Mn(CrO₄)₂ (space group C2/m, no. 12) was studied in ML-r2SCAN+rVV10 and HSE06, where its ionic part of the relative permittivity equals 4.7. Within ML-r2SCAN+U and HSE06, lanthanum tungsten oxide (La₂W₂O₇) (space group Pnnm, no. 58) is found to have an ionic part of the relative permittivity of 19.5. Na3AlO3 (space group C2/m) was studied in ML-r2SCAN, where its ionic part of the relative permittivity equals 4.28. Li₆Pr₂TcRuO₁₂ (space group P2₁/c, no. 14) was studied in ML-r2SCAN and HSE06, where its ionic part of the relative permittivity equals 16.4. Within ML-r2SCAN, Ca2MgCrN4 (space group Pmmn) is found to have an ionic part of the relative permittivity of 9.8. barium nickel chloride (Ba₂NiCl₆) (space group P4₂/mnm, no. 136) was studied in ML-r2SCAN+U and HSE06, where its ionic part of the relative permittivity equals 4.25. AgAlSeS (space group Cc, no. 9) was studied in ML-r2SCAN, where its ionic part of the relative permittivity equals 2.44. La₂CrGaPb₄O₁₀ (space group P1̄, no. 2) was studied in ML-r2SCAN+U and HSE06, where its ionic part of the relative permittivity equals 22.3. magnesium copper arsenide (MgCuAs) (space group Pnma, no. 62) was studied in ML-r2SCAN, where its ionic part of the relative permittivity equals 9.9. SrAg4SnTe4 (space group Pna21) was studied in ML-r2SCAN and r2SCAN+rVV10, where its ionic part of the relative permittivity equals 11.9. Rb4NpNiSnTe6 (space group P2/m) was studied in ML-r2SCAN, where its ionic part of the relative permittivity equals 6.6. calcium barium oxide (CaBa₃O₄) (space group R3̄, no. 148) was studied in ML-r2SCAN, where its ionic part of the relative permittivity equals 29.8. Within ML-PBEsol+U, copper niobium oxide (CuNb₃O₈) (space group P1̄, no. 2) is found to have an ionic part of the relative permittivity of 18.6. Ca₂Ga₂Te₂S₃ (space group P3̄m1, no. 164) was studied in ML-r2SCAN and r2SCAN+rVV10, where its ionic part of the relative permittivity equals 4.13. cesium thallium calcium bromide (CsTlCaBr₆) (space group I4mm, no. 107) was studied in ML-r2SCAN and r2SCAN+rVV10, where its ionic part of the relative permittivity equals 3.50. K2W16Se21S33 (space group P1) was studied in ML-r2SCAN and r2SCAN+rVV10, where its ionic part of the relative permittivity equals 0.79. rubidium vanadium oxide (RbVO₃) (space group C2/c, no. 15) was studied in ML-r2SCAN, where its ionic part of the relative permittivity equals 3.73. ZnAl2Se3Te (space group P1) was studied in ML-r2SCAN, where its ionic part of the relative permittivity equals 2.67. Within ML-r2SCAN+U and HSE06, Li3Fe(PO4)2 (space group C2/c) is found to have an ionic part of the relative permittivity of 6.4. Within ML-r2SCAN, CsTa(AsO₄)₂ (space group C2/m, no. 12) is found to have an ionic part of the relative permittivity of 7.5. Within ML-r2SCAN and r2SCAN+rVV10, BeHg2Cd2Se5 (space group I-4m2) is found to have an ionic part of the relative permittivity of 7.1. Within ML-r2SCAN, manganese iridium oxide (MnIr₂O₄) (space group Pbcm, no. 57) is found to have an ionic part of the relative permittivity of 7.9. Tl₃SbO₄ (space group P1̄, no. 2) was studied in ML-r2SCAN and r2SCAN+rVV10, where its ionic part of the relative permittivity equals 12.1. CsK2Na3Mo6O12 (space group P-3m1) was studied in ML-r2SCAN+U and HSE06, where its ionic part of the relative permittivity equals 5.6.